Estimates, from a fitted model

For each compound: ML-estimated band gap [eV]; ML-estimated compression modulus [GPa]; ML-estimated Debye characteristic temperature [K]; ML-estimated static dielectric constant
K2HgGe2(H2O)2 2.78, 17.9, 208, 8.6
Cs4Eu(SbSe3)2 1.48, 17.6, 129, 10.5
yttrium gallium telluride Y3GaTe6 0.92, 43.8, 201, 15.8
CdSe0.94Te0.06 1.66, 52, 180, 10.0
Rb0.2NiH1.8O2 3.36, 48.1, 432, 8.0
La4In2NiGe2Se14 1.46, 47.5, 216, 15.5
BaZr0.91Fe0.09O3 3.09, 153, 513, 41.8
lutetium strontium manganese oxide LuSr0.1Mn0.9O3 1.36, 185, 440, 19.0
CsGdCdTe4S8 1.79, 25.3, 180, 14.1
Zn0.2Mg0.8Ga2O4 5.19, 187, 597, 9.5
orthorhombic TaAgGe2O7 (Cmcm) 3.60, 99, 352, 16.6
GeTl2S3 2.09, 20.7, 145, 20.6
Cu3Bi2(SCl4)2 1.69, 31.3, 192, 13.9
Co0.15Ru0.85S1.96 1.02, 174, 506, 16.6
dysprosium gallium selenide Dy3GaSe6 2.01, 64, 231, 14.1
Ag5BO4 1.85, 69, 181, 10.6
lanthanum bismuth selenide La8Bi2Se15 0.96, 64, 231, 34.1
Rb2CdGe3S8 3.03, 22.3, 208, 8.5
orthorhombic calcium gallium phosphide Ca3GaP3 (Cmce) 1.39, 56, 377, 15.2
Cd2GeS4 2.67, 44.4, 236, 9.6
BaSi3Ag18S16 1.94, 45.6, 172, 12.8
yttrium indium sulfide Y3InS6 2.25, 75, 291, 15.0
Ge0.94Cu0.06Se 1.17, 29.7, 218, 22.2
HgAl2S3.6O0.4 (I-4) 3.05, 50.0, 266, 10.3